ML-r²SCAN gives ThMg₂Zn₆BRu₃ in No. 194 a Debye characteristic temperature of 345 K.

ML-r²SCAN gives Hf(TeO₄)(OH)₂ in No. 161 a Debye characteristic temperature of 404 K.

ML-r²SCAN gives La₄Zn₄PdPt₄Se₃ in No. 25 a Debye characteristic temperature of 207 K.

ML-r²SCAN gives cobalt tungsten sulfide (CoW₂S₄) in No. 15 a Debye characteristic temperature of 374 K.